To the reader: each result here is what a machine-learned model estimates the named functional would give, not a calculation or measurement. Some random noise has been added.

For a nearest-neighbor Mn_Ge–V_Ge pair in zinc-blende Si₀.₅Ge₀.₅ (ordered arrangement of the alloy atoms), the ML-estimated HSE06 binding energy (positive if they attract) (between neutral defects) is 0.50 eV.
Question: For a Ni–Zr defect pair (Ni(i)–Zr(i)) in α-Ge, what is the binding energy (neutral pair from neutral constituents, isolated defects minus complex) in ML-estimated HSE06? Answer: 1.16 eV.
Question: For one Cu atom in an interstitial position trapped by the dopant-decorated vacancy N2V in Ge (remark: all defects neutral), what is the interstitial-to-cluster binding energy in ML-estimated HSE06? Answer: 2.63 eV.
The ML-estimated HSE06 functional places the interstitial detachment energy (cost of moving the added interstitial far from the cluster, all species neutral) for the Al_i defect held at a vacancy with four Te on neighbouring lattice sites in Ge at about 1.67 eV.
The ML-estimated HSE06 binding energy (neutral pair from neutral constituents, positive if bound) for a P–Zn defect pair (P_Si–Zn_i) in zincblende Si0.5Ge0.5 (alloy with ordered site occupancy) is 0.5 eV.
The entry for a pair made of interstitial Ag and interstitial Ti in diamond cubic elemental silicon (Fd3̄m, no. 227) records the ML-estimated HSE06 binding energy of the complex for neutral pair from neutral constituents (positive if bound) as about 0.1 eV.
The attachment energy (one extra neutral interstitial joining a neutral cluster, positive if bound) for Fe at an interstitial site added to a vacancy whose nearest neighbours include four Bi in silicon-I, according to ML-estimated HSE06, is about 0.9 eV.
Using ML-estimated HSE06, we find that the E_bind for neutral defects (positive = bound) for a Ta–Al defect pair (Ta_Ge–Al_Ge) in germanium is -0.4 eV.
